Estimated by a model fitted to DFT

Formula; Space group; System; Theory; Remark; Result
zinc-blende ZnTe; -; (Hf_Zn–Teᵢ) defect complex; estimated HSE06; -; pair binding energy for Hf_Zn⁰ + Teᵢ⁰ ⇌ (Hf_Zn-Teᵢ)⁰ (positive means attraction) 0.71 eV
diamond cubic Si; Fd-3m; Se on Si's site next to interstitial Cu; ML-HSE06; -; pair binding energy for Se_Si⁰ + Cuᵢ⁺ ⇌ (Se_Si-Cuᵢ)⁺ (positive means attraction) 0.64 eV
m-HfO₂; -; (Te_O–Zr_Hf) defect complex; estimated HSE06; shallow levels aren't counted; (2+/0) thermodynamic transition level above the valence band edge 2.01 eV
C; Fd-3m; O on C's site next to interstitial C; ML-predicted HSE06; -; pair binding energy for O_C⁻ + Cᵢ⁰ ⇌ (O_C-Cᵢ)⁻ (positive means attraction) 5.74 eV
4H-SiC; -; vacancy-assisted diffusion of substitutional scandium on silicon sites, q = -2; surrogate r2SCAN; -; migration barrier 3.57 eV
β-Ga₂O₃; -; diffusion of interstitial selenium, q = +2; estimated HSE06; -; migration barrier 0.64 eV
cubic Y₂O₃; -; (B_Y–Te_O) defect complex; ML-estimated HSE06; -; pair binding energy for neutral pair from neutral constituents (positive means attraction) 1.96 eV
wurtzite GaN; -; (Hf_Ga–Fᵢ) defect complex; estimated HSE06; -; pair binding energy for Hf_Ga⁺ + Fᵢ⁰ ⇌ (Hf_Ga-Fᵢ)⁺ (positive means attraction) 0.58 eV
cubic In₂O₃; -; (Nb_In–V_In) defect complex; ML-HSE06; -; pair binding energy for Nb_In²⁺ + V_In⁺ ⇌ (Nb_In-V_In)³⁺ (positive means attraction) 0.28 eV
alpha-quartz SiO₂; P3₂21, #154; (Cuᵢ–Nᵢ) defect complex; ML-HSE06; -; pair binding energy for EF at midgap (positive means attraction) 2.05 eV
alpha-quartz GeO2; P3121; In on Ge's site next to W on Ge's site; ML-estimated HSE06; shallow levels aren't counted; (2+/+) thermodynamic transition level above the valence band edge 0.06 eV
rutile TiO₂; P4₂/mnm, #136; (Cl_O–Sn_Ti) defect complex; ML-predicted HSE06; shallow levels aren't counted; (3+/+) thermodynamic transition level above the valence band edge 0.39 eV
wurtzite ZnO; P6₃mc, #186; (Cu_Zn–Sr_Zn) defect complex; ML-predicted HSE06; -; pair binding energy for neutral pair from neutral constituents (positive means attraction) 0.11 eV
monoclinic ZrO₂; -; (C_O–Li_Zr) defect complex; estimated HSE06; -; pair binding energy for EF at midgap (positive means attraction) 4.47 eV
InGaZnO4; P2/m; Re on Zn's site next to Sn on In's site, an ordered alloy; ML-HSE06; -; pair binding energy for Re_Zn³⁺ + Sn_In⁺ ⇌ (Re_Zn-Sn_In)⁴⁺ (positive means attraction) -0.87 eV
rhombohedral perovskite AlLaO₃; -; (Ta_La–Nᵢ) defect complex; surrogate HSE06; -; pair binding energy for EF at the CBM (positive means attraction) 0.84 eV
zinc-blende BAs; -; vacancy-assisted diffusion of substitutional titanium on boron sites, q = 0; surrogate r2SCAN; -; migration barrier 4.07 eV
HfSiO4; I41/amd; B on Hf's site next to Sb on Si's site; ML-predicted HSE06; -; pair binding energy for B_Hf⁰ + Sb_Si⁺ ⇌ (B_Hf-Sb_Si)⁺ (positive means attraction) 0.9 eV
monoclinic ZrHfO₄; Pc, #7; (La_Hf–Cᵢ) defect complex, modeled as an ordered alloy; ML-HSE06; shallow levels aren't counted; (0/-) thermodynamic transition level above the valence band edge 3.2 eV
diamond-cubic Ge; Fd-3m, #227; (C_Ge–F_Ge) defect complex; surrogate HSE06; shallow levels aren't counted; (0/-) thermodynamic transition level above the valence band edge 0.59 eV
zinc-blende ZnS; -; (C_S–Naᵢ) defect complex; ML-estimated HSE06; -; pair binding energy for C_S⁰ + Naᵢ⁺ ⇌ (C_S-Naᵢ)⁺ (positive means attraction) 0.35 eV
tetragonal ZrSiO₄; I4₁/amd, #141; (Y_Zr–Crᵢ) defect complex; estimated HSE06; -; pair binding energy for Y_Zr⁻ + Crᵢ⁺ ⇌ (Y_Zr-Crᵢ)⁰ (positive means attraction) 0.64 eV
rutile SnO2; P42/mnm; Ca on Sn's site next to N on O's site; surrogate HSE06; -; pair binding energy for Ca_Sn⁻ + N_O⁴⁺ ⇌ (Ca_Sn-N_O)³⁺ (positive means attraction) 3.98 eV
α-Al₂O₃; R-3c, #167; (Br_O–In_Al) defect complex; estimated HSE06; -; pair binding energy for neutral pair from neutral constituents (positive means attraction) 1.01 eV
c-BN; -; Zn on B's site next to a vacancy of B; ML-predicted HSE06; -; pair binding energy for Zn_B⁻ + V_B⁰ ⇌ (Zn_B-V_B)⁻ (positive means attraction) 0.8 eV
zinc-blende GaAs; -; vacancy-assisted diffusion of substitutional tantalum on gallium sites, q = -1; surrogate HSE06; -; migration barrier 2.07 eV
zinc-blende GaSb; -; diffusion of interstitial silicon, q = 0; ML-r2SCAN; -; migration barrier 0.67 eV
wurtzite AlN; P6₃mc, #186; (C_Al–Mnᵢ) defect complex; ML-predicted HSE06; shallow levels aren't counted; (2-/3-) thermodynamic transition level below the conduction band edge 0.24 eV
zinc-blende SiGe; -; (C_Ge–C_Si) defect complex, modeled as an ordered alloy; estimated HSE06; -; pair binding energy for C_Ge⁰ + C_Si⁰ ⇌ (C_Ge-C_Si)⁰ (positive means attraction) -0.69 eV
alpha-SnO; -; (In_Sn–Cuᵢ) defect complex; estimated HSE06; -; pair binding energy for In_Sn⁻ + Cuᵢ⁺ ⇌ (In_Sn-Cuᵢ)⁰ (positive means attraction) 0.35 eV
ceria (CeO2); Fm-3m; interstitial Li next to interstitial Mn; surrogate HSE06; shallow levels aren't counted; (+/0) thermodynamic transition level above the valence band edge 3.1 eV
2H-WS₂; -; (V_S–Kᵢ) defect complex; surrogate HSE06; -; pair binding energy for EF at the CBM (positive means attraction) 0.9 eV